Properties predicted by machine learning for possibly hypothetical materials

With ML-r2SCAN+rVV10, we obtain for amorphous Si75La19Al6 oxynitride with 19% N (remark: a learned potential made the glass) a formation energy E_f of -2.75 eV per atom.
With ML-r2SCAN+rVV10, we obtain for a-Hf₀.₇₁Mg₀.₂₃Al₀.₀₆O₁.₁₂N₀.₄₁ (remark: a learned potential made the glass) a formation energy E_f of -2.99 eV per atom.
With ML-r2SCAN+rVV10, we obtain for a-Fe₂₂B₁₇C₂₃N₃₈ (at.%, ρ = 2.525 g/cm³) (remark: a learned potential made the glass) a formation energy E_f of -0.21 eV per atom.
With ML-r2SCAN+rVV10, we obtain for a-Zr₀.₆₄Al₀.₃₆O₀.₈₄N₀.₆₆ (remark: a learned potential made the glass) a formation energy E_f of -2.59 eV per atom.
Calculations on amorphous In88Te12 oxide with ML-r2SCAN+rVV10 (remark: a learned potential made the glass) yield a formation energy E_f of -1.75 eV per atom.
Calculations on a-HfO₂–Al₂O₃–Nb₂O₅ (72.6 mol% HfO₂, 18.5 mol% Al₂O₃, 8.9 mol% Nb₂O₅) with ML-r2SCAN+rVV10 (remark: a learned potential made the glass) yield a formation energy E_f of -3.46 eV per atom.
Calculations on amorphous B42Mo38Al20 oxide with ML-r2SCAN+rVV10 (remark: a learned potential made the glass) yield a formation energy E_f of -2.52 eV per atom.
Calculations on a-Al₂O₃–SiO₂–Bi₂O₃ (28 mol% Al₂O₃, 48.5 mol% SiO₂, 23.5 mol% Bi₂O₃) with ML-r2SCAN+rVV10 (remark: a learned potential made the glass) yield a formation energy E_f of -2.58 eV per atom.
Calculations on a-W₄₂Ba₃₁Mo₁₇N₁₀ (at.%) with ML-r2SCAN (remark: a learned potential made the glass) yield a formation energy E_f of 0.15 eV per atom.
With ML-r2SCAN+rVV10, we obtain for a-Ga₉Te₆Se₇₁S₁₄ (at.%) (remark: a learned potential made the glass) a formation energy E_f of -0.05 eV per atom.
With ML-r2SCAN, we obtain for amorphous Ni46Ti21Al28B5 (remark: a learned potential made the glass) a formation energy E_f of -0.41 eV per atom.
Calculations on amorphous Te66C20H14 at 2.535 g/cm³ with ML-r2SCAN+rVV10 (remark: a learned potential made the glass) yield a formation energy E_f of 0.28 eV per atom.
With ML-r2SCAN+rVV10, we obtain for a-TiO₂–SiO₂–Al₂O₃ (62.4 mol% TiO₂, 30.1 mol% SiO₂, 7.5 mol% Al₂O₃) (remark: a learned potential made the glass) a formation energy E_f of -3.17 eV per atom.
With ML-r2SCAN+rVV10, we obtain for amorphous B53Al47 oxide (remark: a learned potential made the glass) a formation energy E_f of -2.83 eV per atom.
With ML-r2SCAN+rVV10, we obtain for a-HfO₂–Ta₂O₅–Al₂O₃–ZrO₂ (63.2 mol% HfO₂, 25.2 mol% Ta₂O₅, 3.9 mol% Al₂O₃, 7.7 mol% ZrO₂) (remark: a learned potential made the glass) a formation energy E_f of -3.41 eV per atom.
Calculations on amorphous B60Hf22Ge18 with ML-r2SCAN (remark: a learned potential made the glass) yield a formation energy E_f of -0.21 eV per atom.